CuAu(101) on ReO3(110) (rhenium trioxide structure); ML-r2SCAN+rVV10 (remark: this method failed a lab check); interface separation energy: 0.63 J/m2